Machine-learning estimates for real and hypothetical materials (not simulated directly).

With ML-r²SCAN+rVV10, we obtain for cubic MgAg(100)/tetragonal KrF2(112) (remark: this method failed a lab check) a work of separation of 5.24 J/m².
Calculations on BiCd2Te4 [R-3m] with ML-r²SCAN+rVV10 yield an estimated band gap of 0.00 eV.
With ML-r²SCAN with HSE06's shift, we obtain for glassy WSiOx (W:Si = 58:42) (remark: a learned potential made the glass; this method failed a lab check) an estimated Tauc gap of 4.22 eV.
With ML-r²SCAN+rVV10, we obtain for C12H9ClN2S [P-1] a mean electron effective mass of 5.9 electron masses.
With ML-r²SCAN+rVV10, we obtain for P6/mmm YSi2(11-20) on P4mm BaTiO3(100), fit 4 (remark: this method failed a lab check) a work of separation of 1.40 J/m².
Calculations on the junction between SiGe (Ge fraction 0.9375) and SiGe (Ge fraction 0.53125) grown on Si0.4375Ge0.5625(001) with ML-HSE06 + spin-orbit coupling (remark: this method failed a lab check) yield a hole barrier from the first layer into the second of 0.42 eV.
Calculations on YMg8Sn2PbO12 [Pm, monoclinic] with ML-r2SCAN yield an estimated band gap of 0.00 eV.
Calculations on LaH2 on ZnO(10-10) with ML-r²SCAN with HSE06 band edges (remark: this method failed a lab check) yield an electron barrier of -0.27 eV.
With ML-r2SCAN, we obtain for SrPt2B [P6_222, hexagonal] a bulk modulus of 122 GPa.
Calculations on a (100)-oriented K6Be8O11 surface [P-1, triclinic] (from the bulk band edges) with ML-r2SCAN yield an ionization potential of 3.88 eV.
With ML-r2SCAN, we obtain for Ce2SiO6 [C2/c, monoclinic] a shear modulus of 54 GPa.
With ML-HSE06, we obtain for the point defect Co_{P} in ZnGeP2 (ZGP) [I-42d, tetragonal] (remark: further charges may be stable) a transition level above valence band (0/-1) of 0.69 eV.
Calculations on ZrZn3 [Pmmn, orthorhombic] with ML-r2SCAN yield a resistivity at 300 K of 31.4 μΩ cm.
With ML-r2SCAN, we obtain for Be16Nb8Ga7N [Cc, monoclinic] a formation energy of -0.38 eV per atom.
With ML-r²SCAN+rVV10, we obtain for Al3Sc(111) in contact with Mg-terminated MgB2(0001) (remark: this method failed a lab check) a work of separation of 2.09 J/m².
With ML-r2SCAN, we obtain for a (221)-oriented Ac2RhIr surface [Fm-3m, cubic] a surface energy of 0.87 J/m².
Calculations on cubic RuAl(110)/rock-salt CdO(100) with ML-r²SCAN+rVV10 with HSE06 band edges (remark: this method failed a lab check) yield an electron barrier of -1.07 eV.
With ML-r2SCAN, we obtain for a (10-10)-oriented Bi3O3N surface [R-3m, rhombohedral] an ionization potential of 4.60 eV.
With ML-r2SCAN, we obtain for Ti3Ba on amorphous Al2O3 (remark: a learned potential made the glass; this method failed a lab check) an effective work function of 3.22 eV.
Calculations on LiYSiBi4O10 [P-1] with ML-r2SCAN yield a static dielectric constant of 29.1.
Calculations on Ca3As2O8 [C2/m, monoclinic] (at 300 K) with ML-r2SCAN yield an isotopically pure lattice thermal conductivity of 2.16 W/(m K).
With ML-r²SCAN+rVV10, we obtain for K(110) on Ta2Si(112) (CuAl2 structure) (remark: this method failed a lab check) a work of separation of 1.09 J/m².
With ML-r2SCAN, we obtain for CaSc6Ta2O8 [P-31m, trigonal] a resistivity at 300 K of 61 μΩ cm.
Calculations on rhombohedral CsICl2(01-12) grown on tetragonal ZrO2(101), fit 2 with ML-r²SCAN+rVV10 with HSE06 band edges yield a valence offset (film less substrate) of 0.99 eV.